Estimates, from a fitted model

Columns: ML-estimated band gap [electronvolts]; ML-estimated Young's modulus [GPa]; ML-estimated Debye temperature [K]
Rb$_{6}$GaSb$_{3}$ = 0.76, 18, 130
InGeAsSe = 0.8, 47, 200
Cu$_{1.95}$Zn$_{0.85}$Hg$_{0.15}$Ge$_{0.37}$Si$_{0.64}$Se$_{4}$ = 1.6, 73, 260
CsTaSe2O7 = 4.5, 54, 250
Sr$_{3}$Y$_{2}$P$_{4}$S$_{16}$ (Pbcn) = 3.2, 46, 270
Na4.65Mn0.35H6Te = 2.7, 32, 300
KTa$_{3}$Bi$_{3.94}$Sb$_{0.06}$Se$_{12}$ = 0.74, 46, 170
AlCu$_{2}$Se$_{2}$S$_{0.85}$O$_{0.15}$ = 1.4, 66, 260
Zr$_{0.66}$Ge$_{0.34}$O$_{2}$ = 5.3, 250, 610
InSe$_{0.6}$S$_{0.4}$ = 1.5, 44, 180
Cu$_{3}$Bi$_{6}$O$_{10}$I = 1.8, 62, 210
Rb$_{2}$YAgI$_{6}$ = 3.2, 18, 110
InCuSe$_{0.06}$S$_{1.94}$ = 1.5, 69, 270
EuBe$_{2}$P$_{2}$ = 1.0, 140, 440
K0.95Cs0.05H = 5.0, 23, 280
In$_{1.92}$Al$_{0.08}$FeS$_{4}$ (Fd-3m) = 1.5, 66, 270